# Estimates from a network trained on simulations (not calculations)

| Crystal | Symmetry | Method | Remark | Result |
|---|---|---|---|---|
| Cu2Se(010) surface | No. 62 | ML-r2SCAN | - | electron work function 4.9 eV |
| ZrCr2/ZnS (001) contact | - | ML-r2SCAN | - | areal energy density of the interface -0.2 J/m2 |
| amorphous Si94B3Al3 oxynitride with 45% N | - | ML-r2SCAN | a learned potential made the glass | static dielectric constant ε_0 5.9 |
| UFeCo2(120) surface | No. 11 | ML-r2SCAN | - | electron work function 3.8 eV |